Estimates for ideal, clean interfaces

We ran ML-estimated r²SCAN+rVV10 on orthorhombic BaZnF₄ (010) on top of tetragonal PbTiO₃ (210) and found that its interfacial work of separation is 0.9 J/m^2.

We ran ML-estimated r²SCAN+rVV10 on I4/mcm Hf2Si(211) on P63/mmc Hf(10-10) and found that its interfacial work of separation is 3.7 J/m^2.

We ran ML-estimated r²SCAN+rVV10 on hexagonal Hf (0001) on top of rhombohedral Y₂C (0001) and found that its interfacial work of separation is 2.6 J/m^2.

When CsCl-type TiTc (100) on top of cubic RuTe₂ (100) is calculated with ML-estimated r²SCAN+rVV10 (remark: this method failed a lab check: work of separation), the interfacial work of separation is 3 J/m^2.